| Crystal | Symmetry | System | Functional | Remark | Result |
|---|---|---|---|---|---|
| V₆TcRh | No. 139 | (102) facet | ML-DFT (r2SCAN) | - | surface energy per unit area 3.24 J/m² |
| P6/mmm HfB2(10-11) on P-4m2 Si3Ge(210) [diamond structure (310)] | - | - | ML-r²SCAN+rVV10 with HSE06 band edges | this method failed a lab check | Schottky barrier Φ_n 0.42 eV |
| glaserite-type Rb₃Lu(PO₄)₂ | - | Mg_{Lu} defect | ML-r²SCAN with HSE06 band edges | further charges may be stable | (+/0) level relative to the valence band maximum 0.65 eV |
| CaBiO2Cl | I4mm | (103) surface, from the bulk band edges | ML-DFT (r2SCAN) | - | ionisation energy 5.75 eV |
| YCu₅ on H-terminated diamond (110) | - | - | ML-DFT (r2SCAN) | - | interfacial energy γ 0.41 J/m² |
| BaIn2NiO5 | Ibam | - | ML-r²SCAN+U+rVV10 | - | G 58 GPa |
| Eu(SeO4)(OH) | P21/c | - | ML-DFT (r2SCAN) | - | formation energy from the elements -1.67 eV per atom |
| Nb₅Ru₆Zn | No. 65 | - | ML-DFT (r2SCAN) | - | unscreened plasma frequency 3.32 eV |
| a-Si₀.₄₅C₀.₂₄H₀.₃₁ (mass density 1.954 g cm⁻³) | - | - | ML-DFT (r2SCAN) | a learned potential made the glass | ε_s 8.7 |
| TiMoAs₂P₂N₈ | No. 166 | - | ML-DFT (r2SCAN) | - | bulk modulus 88 GPa |
| Ca₆Ni₂₀B₁₂Pt | No. 65 | - | ML-DFT (r2SCAN) | - | resistivity ρ at 300 K 32.5 μΩ-cm |
| ordered Mg₀.₅Cd₀.₅As₂ | No. 22 | neutral V_{Mg} defect, Mg-rich conditions | ML-r²SCAN+rVV10 | - | formation enthalpy 3.43 eV |